Predictions of a model fitted to DFT for possibly hypothetical materials.

[ML-HSE06] monoclinic Y2K5Si4O13F [P2_1/m, No. 11], substitutional Br on the F site (remark: further charges may be stable): donor level (+1/0) above E_v = 0.53 eV
[ML-DD-RSH-CAM] orthorhombic NbAg3Te2S2 [Cmm2, No. 35], vacant Nb site (remark: further charges may be stable): donor level (+1/0) above E_v = 0.57 eV
[ML-r²SCAN+rVV10 with HSE06 band edges] triclinic C20H22N8Pd [P-1, No. 2], vacant H site (remark: further charges may be stable): donor level (+1/0) above E_v = 0.51 eV
[ML-r²SCAN with HSE06 band edges] stannite silver zinc tin sulfide, substitutional Sb on the Sn site (remark: further charges may be stable): donor level (+1/0) above E_v = 0.84 eV
[ML-r²SCAN with HSE06 band edges] monoclinic Ga4SiO8 [C2/m, No. 12], substitutional Sc on the Ga site (remark: further charges may be stable): donor level (+1/0) above E_v = 0.77 eV
[ML-DD-RSH-CAM] monoclinic CuIrTi2Ge2 [P2_1, No. 4], substitutional Se on the Ti site (remark: further charges may be stable): donor level (+1/0) above E_v = 0.56 eV
[ML-r²SCAN+rVV10 with HSE06 band edges] ZnAs2O4 [P21/c], Al on Zn's site (remark: further charges may be stable): donor level (+1/0) above E_v = 3.67 eV
[ML-DD-RSH-CAM] tetragonal Sn2PtRuTa2 [I-42d, No. 122], substitutional Fe on the Sn site (remark: further charges may be stable): donor level (+1/0) above E_v = 0.14 eV
[ML-r²SCAN with HSE06 band edges] CaSiN2 [Cmce], N vacancy (remark: further charges may be stable): donor level (+1/0) above E_v = 3.21 eV
[ML-DD-RSH-CAM] monoclinic bismuth antimonate [C2/c, No. 15], substitutional Sn on the Sb site (remark: further charges may be stable): donor level (+1/0) above E_v = 0.92 eV
[ML-DD-RSH-CAM] monoclinic Ta3LaO9 [C2/m, No. 12], H in an interstitial position (remark: further charges may be stable): donor level (+1/0) above E_v = 4.81 eV
[ML-r²SCAN with HSE06 band edges] monoclinic CuLaS2 [P2_1/c, No. 14], substitutional Dy on the Cu site (remark: further charges may be stable; 4f levels left out): donor level (+1/0) above E_v = 2.00 eV
[ML-r²SCAN+rVV10 with HSE06 band edges] orthorhombic Hg2MgS3 [Imm2, No. 44], substitutional Al on the Mg site (remark: further charges may be stable): donor level (+1/0) above E_v = 1.53 eV
[ML-r²SCAN with HSE06 band edges] SnSb2O7 [C2/c], interstitial Sb (remark: further charges may be stable): donor level (+1/0) above E_v = 2.75 eV
[ML-DD-RSH-CAM] hexagonal indium antimonide [P6_3mc, No. 186], In interstitial (remark: further charges may be stable): donor level (+1/0) above E_v = 0.44 eV
[ML-r²SCAN+rVV10 with HSE06 band edges] trigonal ZnCdTe2 [P3m1, No. 156], substitutional Pm on the Zn site (remark: further charges may be stable; 4f levels left out): donor level (+1/0) above E_v = 1.67 eV
[ML-HSE06] cubic Cd7HgTe8 [F-43m, No. 216], substitutional In on the Cd site (remark: further charges may be stable): donor level (+1/0) above E_v = 1.28 eV
[ML-HSE06] tetragonal copper cadmium tin sulfide [I-42m, No. 121], substitutional Sm on the Cd site (remark: further charges may be stable; 4f levels left out): donor level (+1/0) above E_v = 1.07 eV
[ML-HSE06] KCuS [Pnma], Mg on Cu's site (remark: further charges may be stable): donor level (+1/0) above E_v = 1.99 eV
[ML-HSE06] cubic TiOS [P2_13, No. 198], vacant O site (remark: further charges may be stable): donor level (+1/0) above E_v = 1.94 eV
[ML-r²SCAN+rVV10 with HSE06 band edges] monoclinic HfTl2Se3 [P2_1/m, No. 11], substitutional F on the Se site (remark: further charges may be stable): donor level (+1/0) above E_v = 0.95 eV
[ML-HSE06] Zn2TeS [R3m], Te on Zn's site (remark: further charges may be stable): donor level (+1/0) above E_v = 0.34 eV
[ML-r²SCAN with HSE06 band edges] CaGa2As2 [R-3m], S on As's site (remark: further charges may be stable): donor level (+1/0) above E_v = 0.36 eV
[ML-HSE06] monoclinic In2HgCu2S5 [Cm, No. 8], In antisite on the Hg site (remark: further charges may be stable): donor level (+1/0) above E_v = 0.71 eV
[ML-DD-RSH-CAM] monoclinic In2Ca2O5 [C2/m, No. 12], substitutional Sn on the In site (remark: further charges may be stable): donor level (+1/0) above E_v = 4.61 eV
[ML-r²SCAN with HSE06 band edges] monoclinic Dy5Si2BO13 [Pm, No. 6], substitutional P on the Si site (remark: further charges may be stable; 4f levels left out): donor level (+1/0) above E_v = 5.20 eV
[ML-r²SCAN with HSE06 band edges] tetragonal ZnHgS2 [P-4m2, No. 115], H in an interstitial position (remark: further charges may be stable): donor level (+1/0) above E_v = 1.53 eV
[ML-HSE06] HgZn3Se4 [Pmn21], Fe on Zn's site (remark: further charges may be stable): donor level (+1/0) above E_v = 0.40 eV
[ML-r²SCAN with HSE06 band edges] orthorhombic ZnCdMg14O16 [Pmmm, No. 47], vacant Mg site (remark: further charges may be stable): donor level (+1/0) above E_v = 0.15 eV
[ML-HSE06] tetragonal V2HfCaO8 [I-4m2, No. 119], vanadium antisite on the Hf site (remark: further charges may be stable): donor level (+1/0) above E_v = 1.14 eV
[ML-HSE06] tetragonal scandium niobate [I4_1/amd, No. 141], H in an interstitial position (remark: further charges may be stable): donor level (+1/0) above E_v = 4.18 eV
[ML-r²SCAN with HSE06 band edges] monoclinic Al7InBiLa7O24 [P2_1, No. 4], vacant O site (remark: further charges may be stable): donor level (+1/0) above E_v = 3.18 eV